ML estimates for possibly hypothetical materials (not calculations):

When LaRuRhSn [F4̄3m] is calculated with ML-HSE06, the estimated electronic band gap is 0.00 eV. When a (102)-oriented Ca₃Mn₂In₁₂Ir₁₀ surface [P4/nmm] is calculated with ML-r2SCAN, the work function is 4.05 eV. When Ba₁₆Sc₇TiMo₈O₄₈ [Fmm2] is calculated with ML-r2SCAN+U, the estimated electronic band gap is 0.78 eV. We ran ML-r2SCAN on Y₂Cu(SeO₄)₂(TeO₃)₂ [P1̄] (at T = 300 K) and found that its k_L (no isotope scattering) is 2.28 W m⁻¹ K⁻¹. When V_S⁰ in TlErS₂ [R3̄m] (S-rich limit) is calculated with ML-r2SCAN+rVV10, the defect formation energy is 4.43 eV. We ran ML-r2SCAN on amorphous tin aluminum oxide (Sn₀.₇₁Al₀.₂₉O₁.₈₅₅) (remark: a learned potential made the glass) and found that its DC dielectric constant is 13.3. We ran an ML model of a learned potential on a-Se-Si-Ge (27 at.% Si and 12 at.% Ge, balance Se) and found that its ρ_mass is 3.42 g/cm³. We ran ML-r2SCAN on YHg₂ [P6/mmm] and found that its modulus of elasticity in shear is 34.8 GPa. When La₃ZnCl₃ [I4₁32] is calculated with ML-r2SCAN+rVV10, the estimated electronic band gap is 0.00 eV. We ran an ML model of a dielectric-dependent hybrid with spin–orbit coupling on the β-In₀.₅Ga₁.₅O₃–β-AlGaO₃ heterointerface, (010) orientation, at the in-plane lattice constant of β-Al₀.₇₅Ga₁.₂₅O₃ (remark: this method failed a lab check) and found that its conduction band offset E_c(β-AlGaO₃) − E_c(β-In₀.₅Ga₁.₅O₃) is 1.72 eV. When a-Ge-S-Sb-Se (29 at.% S, 20 at.% Sb and 8 at.% Se, balance Ge) is calculated with ML-r2SCAN+D3 (remark: a learned potential made the glass), the estimated bandgap energy with band tails omitted is 1.24 eV. We ran ML-HSE06 on Sn_Be in Be₂SnO₄ [P4₁22] (remark: further charges may be stable) and found that its (0/+1) thermodynamic transition level above the valence band edge is 3.86 eV.